Calculated results with some random noise added

[approximate HSE06] zincite (zinc oxide), complex formed by S replacing O and Ag replacing Zn: transition level ε(+3/0) measured from the VBM = 0.66 eV
[approximate HSE06] wurtzite GaN in P63mc, C on Ga's site next to Mn on Ga's site: transition level ε(+3/+2) measured from the VBM = 0.41 eV
[approximate HSE06] diamond cubic Si in Fd-3m, S on Si's site next to a vacancy of Si: transition level ε(+1/0) measured from the VBM = 0.3 eV
[approximate HSE06] h-boron nitride, complex formed by a B vacancy and Be replacing B (remark: Be_B–v_B can rearrange into a lower defect): transition level ε(-1/-2) measured from the VBM = 3.02 eV
[approximate HSE06] zinc-blende ZnTe, complex formed by Cl replacing Te and Al replacing Zn (remark: the host may rearrange around Al_Zn–Cl_Te(0); Al_Zn–Cl_Te(-2) can rearrange into a lower defect; the host may rearrange around Al_Zn–Cl_Te(-2); Al_Zn–Cl_Te can rearrange into a lower defect): transition level ε(0/-2) measured from the VBM = 2.37 eV
[approximate HSE06] A-type lanthanum oxide, C replacing La (remark: a lower state of C_La(+2) may be missing; C_La can rearrange into a lower defect): transition level ε(+2/+1) measured from the VBM = 0.73 eV
[approximate HSE06] 3C-SiC in F-43m, B on C's site next to B on Si's site: transition level ε(-1/-2) measured from the VBM = 2.09 eV
[approximate HSE06] ferroelectric orthorhombic hafnium oxide, complex formed by La replacing Hf and La replacing Hf (remark: the host may rearrange around La_Hf–La_Hf(+2); the host may rearrange around La_Hf–La_Hf(+1)): transition level ε(+2/+1) measured from the VBM = 0.39 eV